# Predictions of a model fitted to DFT for possibly hypothetical materials (not simulated directly)

Crystal & Space group & Theory & Energy offset between the first and second valence bands [eV] \\
\hline
Si$_{22}$H$_{24}$O$_{8}$ & P-1, No. 2 & ML-r²SCAN+rVV10 & 0.08 \\
Ti$_{3}$La$_{4}$O$_{8}$Te$_{4}$ & C2, No. 5 & ML-r2SCAN & 0.05 \\
Cd$_{3}$Te$_{2}$Se & I4/mmm, No. 139 & ML-r2SCAN & 0.01 \\
C$_{8}$H$_{7}$NdO$_{9}$ & P-1, No. 2 & ML-r²SCAN+rVV10 & 0.01 \\
NaCdZn$_{2}$B$_{2}$O$_{6}$F & P-31c, No. 163 & ML-r2SCAN & 0.00 \\
SnPbF$_{6}$ & Fm-3m, No. 225 & ML-r2SCAN & 1.77 \\
LaSbF8 & I213 & ML-r2SCAN & 0.00 \\
Ba2P2Se6 & P-1 & ML-r²SCAN+rVV10 & 0.08 \\
Co$_{3}$MnNa$_{3}$O$_{8}$ & P-1, No. 2 & ML-r²SCAN+U & 0.05 \\
HgCu$_{2}$GeTeS$_{3}$ & Cm, No. 8 & ML-r2SCAN & 0.02 \\
ordered Mg$_{0.5}$Hg$_{0.5}$S & C2/m, No. 12 & ML-r2SCAN & 0.09 \\
Nb$_{2}$Ca$_{3}$S$_{8}$ & P-3m1, No. 164 & ML-r²SCAN+rVV10 & 0.16 \\